Machine-learning estimates, not calculations

## zinc-blende ZnSe, sulfur diffusing interstitially, doubly negative
ML-estimated HSE results
migration barrier: 1.07 eV

## monoclinic HfO2, carbon diffusing interstitially, net charge 0
ML-r²SCAN results
migration barrier: 2.17 eV

## wurtzite AlN, bismuth diffusing interstitially, singly positive
estimated r²SCAN results
migration barrier: 1.38 eV

## zinc-blende InP, oxygen diffusing interstitially, doubly negative
ML-estimated r²SCAN results
migration barrier: 1.85 eV

## corundum Al2O3, phosphorus diffusing interstitially, singly positive
estimated r²SCAN results
migration barrier: 1.89 eV

## zinc-blende ZnTe, v_{Zn}-mediated Ta_{Zn} diffusion, net charge 0
ML-estimated r²SCAN results
migration barrier: 1.52 eV

## ZnO (P63mc), Nb migration by the vacancy mechanism, wurtzite, on Zn's site, paired with a vacancy of Zn, charge -2
ML-r²SCAN results
migration barrier: 1.3 eV

## zinc-blende CdTe, silicon diffusing interstitially, doubly positive
surrogate r²SCAN results
migration barrier: 0.69 eV

## diamond-cubic C, arsenic diffusing interstitially, singly negative
surrogate HSE results
migration barrier: 5 eV

## SrTiO3 (I4/mcm), P migration by the interstitial mechanism, tetragonal, charge +1
ML-estimated HSE results
migration barrier: 1.35 eV

## zinc-blende AlAs, zirconium diffusing interstitially, net charge +4
ML-estimated r²SCAN results
migration barrier: 2.14 eV

## 4H-SiC, v_{C}-mediated Au_{C} diffusion, singly negative
estimated HSE results
migration barrier: 4.59 eV

## GeO2 (P42/mnm), Pd migration by the interstitial mechanism, rutile, charge +2
ML-HSE results
migration barrier: 0.96 eV

## Y2O3 (Ia-3), Ar migration by the interstitial mechanism, bixbyite, charge 0
ML-predicted r²SCAN results
migration barrier: 1.71 eV

## Sc2O3 (Ia-3), Bi migration by the interstitial mechanism, bixbyite, charge +1
ML-estimated r²SCAN results
migration barrier: 1.4 eV

## ZrSiO4 (I41/amd), In migration by the interstitial mechanism, zircon-type, charge +1
ML-r²SCAN results
migration barrier: 0.17 eV

## La2O3 (P-3m1), Cd migration by the interstitial mechanism, hexagonal, charge 0
estimated r²SCAN results
migration barrier: 0.76 eV

## Au (Fm-3m), Br migration by the vacancy mechanism, fcc, on Au's site, paired with a vacancy of Au
surrogate r²SCAN results
migration barrier: 0.47 eV

## rock-salt ZrN, v_{Zr}-mediated Pd_{Zr} diffusion
surrogate r²SCAN results
migration barrier: 3.08 eV

## wurtzite BeO, v_{Be}-mediated Sb_{Be} diffusion, singly negative
surrogate r²SCAN results
migration barrier: 2.48 eV

## ordered ferroelectric HfZrO4, aluminum diffusing interstitially, singly positive
ML-estimated HSE results
migration barrier: 2.01 eV

## Y3Al5O12 (Ia-3d), Ru migration by the interstitial mechanism, garnet, charge +1
estimated r²SCAN results
migration barrier: 0.92 eV

## Cu2O (Pn-3m), Fe migration by the interstitial mechanism, cuprite, charge +1
ML-predicted r²SCAN results
migration barrier: 0.45 eV

## zinc-blende GaAs, iodine diffusing interstitially, singly negative
ML-predicted r²SCAN results
migration barrier: 0.95 eV

## YOF (R-3m), Si migration by the interstitial mechanism, rhombohedral, charge -2
surrogate HSE results
migration barrier: 1.58 eV

## fluorite-type CoSi2, v_{Si}-mediated Cr_{Si} diffusion
estimated r²SCAN results
migration barrier: 1.84 eV

## zinc-blende GaP, tungsten diffusing interstitially, doubly positive
surrogate r²SCAN results
migration barrier: 1.46 eV

## Ni (Fm-3m), F migration by the vacancy mechanism, fcc, on Ni's site, paired with a vacancy of Ni
surrogate r²SCAN results
migration barrier: 0.94 eV

## bulk 2H-MoS2, antimony diffusing interstitially, singly negative
ML-predicted r²SCAN results
migration barrier: 0.88 eV

## α-quartz SiO2, v_{O}-mediated N_{O} diffusion, triply positive
ML-estimated r²SCAN results
migration barrier: 3.41 eV

## diamond-cubic Ge, molybdenum diffusing interstitially, doubly positive
ML-predicted r²SCAN results
migration barrier: 0.99 eV

## monoclinic ZrO2, v_{O}-mediated Si_{O} diffusion, doubly negative
ML-predicted r²SCAN results
migration barrier: 3.02 eV